Q: What does ML-r2SCAN give for CaFe2O4-type Y2SrO4?
A: The average linear thermal expansion coefficient at 300 K is 10 ×10⁻⁶ K⁻¹.